Estimated by a model fitted to DFT

When I4/mmm Y2BiO2(103) on Fm-3m DyH2(110) is calculated with ML-predicted r2SCAN+rVV10, the work of interfacial separation is 1.18 J m⁻². We ran ML-predicted r2SCAN+rVV10 on tetragonal Pt3Ge(112) grown on cubic AlAs(110) (remark: this method failed a lab check: work of separation) and found that its work of interfacial separation is 1.98 J m⁻². When orthorhombic Pd2B(010) grown on tetragonal SnF4(001) is calculated with ML-predicted r2SCAN+rVV10 (remark: this method failed a lab check: work of separation), the work of interfacial separation is 0.54 J m⁻². We ran ML-predicted r2SCAN+rVV10 on P42/mnm RuO2(101) on P63/m Nb3Se4(11-20) and found that its work of interfacial separation is 1.23 J m⁻². We ran ML-predicted r2SCAN+rVV10 on tetragonal PdHg(110) grown on hexagonal LiPd(10-10) and found that its work of interfacial separation is 2.41 J m⁻². We ran ML-predicted r2SCAN+rVV10 on Au(001) on Nb2O5(100) (B-type pentoxide structure) (remark: this method failed a lab check: a work of adhesion's change between two substrates) and found that its work of separation (WoS) is 0.68 J m⁻². When fcc Cu(111) grown on tetragonal CrO2(101) is calculated with ML-predicted r2SCAN+rVV10, the work of interfacial separation is 1.99 J m⁻². When body-centered cubic Ta(100) grown on orthorhombic ZrGe2(001) is calculated with ML-predicted r2SCAN+rVV10, the work of interfacial separation is 3.48 J m⁻². We ran ML-predicted r2SCAN+rVV10 on Re(0001) on top of Al-terminated Ti2AlC(0001) (remark: this method has passed no lab check, and failed one on pairs that react) and found that its work of separation (WoS) is 4.18 J m⁻². We ran ML-predicted r2SCAN+rVV10 on I4/mmm Pt2Si(100) on P42/mnm TaO2(101) and found that its work of interfacial separation is 2.12 J m⁻². When F-43m InP(100) on Fd-3m ZnRh2O4(100) is calculated with ML-predicted r2SCAN+rVV10, the work of interfacial separation is 3.17 J m⁻². We ran ML-predicted r2SCAN+rVV10 on CaF2-type NiSi2(110) grown on tetragonal BaMoO4(001) (remark: this method failed a lab check: work of separation) and found that its work of interfacial separation is 0.47 J m⁻².